# Surrogate-model predictions for possibly hypothetical materials (not first-principles results)

compound  space group  functional  energy of cohesion [eV/atom]
rhombohedral cesium rubidium cadmium phosphide (Cs$_2$Rb$_2$CdP$_2$)  R-3m  ML-r²SCAN+rVV10  2.10
monoclinic potassium americium thorium selenide (KAmThSe$_6$)  P2$_1$/c  ML-r²SCAN+rVV10  4.40
rhombohedral iridium tungsten oxide (IrWO$_6$)  R-3  ML-DFT (r2SCAN)  5.40
monoclinic YAgSnSeS$_2$  Cm  ML-DFT (r2SCAN)  4.25